Task: estimate the ML-HSE06 result for Cs2LaZnBi2 (No. 115).
Answer: estimated Eg 0.00 eV

Task: estimate the ML-HSE06 result for Eu2S3 (Fdd2).
Answer: estimated Eg 0.44 eV

Q: What does ML-HSE06 give for Sc2W3O12 (No. 15)?
A: The estimated Eg is 5.13 eV.

Q: What does ML-HSE06+D3 give for IrMo17O36 (No. 8)?
A: The estimated Eg is 0.85 eV.

Task: estimate the ML-HSE06 result for SrLa2Re4O12 (No. 25).
Answer: estimated Eg 2.29 eV

Q: What does ML-HSE06 give for C26H24I2CoN4O8 (No. 2)?
A: The estimated Eg is 3.25 eV.

Task: estimate the ML-HSE06 result for Cs2Sc(HPO3)2Br (C2/c).
Answer: estimated Eg 6.08 eV

Q: What does ML-HSE06 give for Be4Zn2Si2GeS12 (I-4)?
A: The estimated Eg is 3.30 eV.